Surrogate-model predictions

- wurtzite GaN (P63mc), complex of a single O atom replacing N and a single Co interstitial at nearest-neighbour separation: surrogate HSE06 (remark: shallow levels aren't counted) +2/0 charge-state transition energy above the VBM 2.96 eV
- β-Ga2O3 (C2/m), complex of phosphorus replacing a gallium atom and a cobalt interstitial: ML-estimated HSE06 (remark: shallow levels aren't counted) transition level above valence band (+3/+1) 3.05 eV
- 4H-SiC, As_C-C_Si pair: ML-estimated HSE06 (remark: shallow levels aren't counted) (0/-1) level measured from the valence band maximum 3.04 eV
- alpha-Al2O3 (R-3c), first-neighbour pair formed by an extra Li atom between lattice sites and substitutional Ge on the Al site: surrogate HSE06 (remark: shallow levels aren't counted) ε(+2/0) above the valence band maximum 4.98 eV
- wurtzite AlN, Fe_Al-Hf_Al complex: ML-estimated HSE06 (remark: shallow levels aren't counted) transition level for -1/-2 relative to the VBM 5.57 eV
- α-quartz SiO2, complex of a B_Si substitution and Br substituting for O: ML-HSE06 (remark: shallow levels aren't counted) ε(0/-2) − E_V 7.12 eV